Estimates for ideal, clean interfaces

Crystal & Functional & Remark & Result \\
\hline
Fm-3m Xe(111) on Fm-3m MnO(100) & surrogate r2SCAN+rVV10 & - & work per unit area to separate the interface into two free surfaces 0.3 J m-2 \\
MoB$_2$(10$\bar{1}$4) (R$\bar{3}$m)/Ni$_3$S$_2$(21$\bar{3}$1) (R32) junction & surrogate r2SCAN+rVV10 & - & work per unit area to separate the interface into two free surfaces 2.02 J m-2 \\
TbTe(100) (Fm$\bar{3}$m)/NbB$_2$(10$\bar{1}$1) (P6/mmm) junction & surrogate r2SCAN+rVV10 & - & work per unit area to separate the interface into two free surfaces 1.49 J m-2 \\
SrCl$_2$(110) (Fm$\bar{3}$m)/Rb$_2$S(110) (Fm$\bar{3}$m) junction & surrogate r2SCAN+rVV10 & - & work per unit area to separate the interface into two free surfaces 0.46 J m-2 \\
CuTe(001) (Pmmn)/SrCO$_3$(101) (Pnma) junction & surrogate r2SCAN+rVV10 & this method failed a lab check: work of separation & work per unit area to separate the interface into two free surfaces 0.22 J m-2 \\
Pm-3m RuAl(110) on Cmce Ga(111) & surrogate r2SCAN+rVV10 & - & work per unit area to separate the interface into two free surfaces 3.36 J m-2 \\
LaPb$_3$(110) (Pm$\bar{3}$m)/Co$_2$FeAl(111) (Fm$\bar{3}$m) junction & surrogate r2SCAN+rVV10 & - & work per unit area to separate the interface into two free surfaces 2.64 J m-2 \\
Pm-3n Mo3Si(100) on P213 CoSi(100) & surrogate r2SCAN+rVV10 & - & work per unit area to separate the interface into two free surfaces 3.75 J m-2 \\
Cmcm TaB(001) on Im-3m Na(100) & surrogate r2SCAN+rVV10 & - & work per unit area to separate the interface into two free surfaces 1.26 J m-2 \\
Cr$_2$AlC(0001) (P6$_3$/mmc)/Ag$_2$SO$_4$(001) (Fddd) junction & surrogate r2SCAN+rVV10 & this method failed a lab check: work of separation & work per unit area to separate the interface into two free surfaces 2.33 J m-2 \\
TaN(10$\bar{1}$1) (P$\bar{6}$2m)/Li$_2$Te(111) (Fm$\bar{3}$m) junction & surrogate r2SCAN+rVV10 & this method failed a lab check: work of separation & work per unit area to separate the interface into two free surfaces 0.91 J m-2 \\
Ca(111) in contact with cubic perovskite-type SrMoO$_3$(110) & surrogate r2SCAN+rVV10 & this method has passed no lab check, and failed one on pairs that react & reversible work per unit area to separate the interface into two free surfaces 1.86 J m-2 \\